Predictions of a model fitted to DFT for real and hypothetical materials:

1. crystalline HfNb on amorphous ZrO2: ML-r²SCAN (remark: a learned potential made the glass) unrelaxed interfacial separation energy per unit area 4.1 J/m^2
2. largely disordered Cd on amorphous HfSiO4 with 7 O/nm² between them: ML-r²SCAN (remark: a learned potential made the glass) unrelaxed interfacial separation energy per unit area 2.3 J/m^2
3. crystalline Nb₃Mo electrode on a-HfO₂, interfacial oxygen 7 nm⁻²: ML-r²SCAN (remark: a learned potential made the glass) unrelaxed interfacial separation energy per unit area 3.0 J/m^2
4. crystalline Ti3ScN4 on amorphous HfO2: ML-r²SCAN (remark: a learned potential made the glass) unrelaxed interfacial separation energy per unit area 1.8 J/m^2
5. GaNb electrode on a-Al₂O₃: ML-r²SCAN (remark: a learned potential made the glass) unrelaxed interfacial separation energy per unit area 0.9 J/m^2
6. Ni₃Ir electrode on a-SiO₂: ML-r²SCAN (remark: a learned potential made the glass) unrelaxed interfacial separation energy per unit area 0.8 J/m^2
7. AuNi electrode on a-ZrO₂: ML-r²SCAN (remark: a learned potential made the glass) unrelaxed interfacial separation energy per unit area 1.1 J/m^2
8. largely disordered Zr electrode on a-HfSiO₄, interfacial oxygen 2 nm⁻²: ML-r²SCAN (remark: a learned potential made the glass) unrelaxed interfacial separation energy per unit area 2.8 J/m^2
9. Mo₃Ta electrode on a-HfSiO₄: ML-r²SCAN (remark: a learned potential made the glass) unrelaxed interfacial separation energy per unit area 1.9 J/m^2
10. largely disordered Sr₃Nb electrode on a-SiO₂: ML-r²SCAN (remark: a learned potential made the glass) unrelaxed interfacial separation energy per unit area 3.4 J/m^2
11. crystalline Nb3ZrN4 on amorphous HfO2 with 7 O/nm² between them: ML-r²SCAN (remark: a learned potential made the glass) unrelaxed interfacial separation energy per unit area 4.3 J/m^2
12. Mn electrode on a-Al₂O₃, interfacial oxygen 4.5 nm⁻²: ML-r²SCAN (remark: a learned potential made the glass) unrelaxed interfacial separation energy per unit area 2.0 J/m^2
13. crystalline IrMo electrode on a-Al₂O₃, interfacial oxygen 4.5 nm⁻²: ML-r²SCAN (remark: a learned potential made the glass) unrelaxed interfacial separation energy per unit area 2.2 J/m^2
14. Sc₃Nb electrode on a-Al₂O₃: ML-r²SCAN (remark: a learned potential made the glass) unrelaxed interfacial separation energy per unit area 4.4 J/m^2
15. largely disordered Pt₃Zr electrode on a-ZrO₂: ML-r²SCAN (remark: a learned potential made the glass) unrelaxed interfacial separation energy per unit area 3.5 J/m^2
16. Ir electrode on a-HfSiO₄: ML-r²SCAN (remark: a learned potential made the glass) unrelaxed interfacial separation energy per unit area 0.9 J/m^2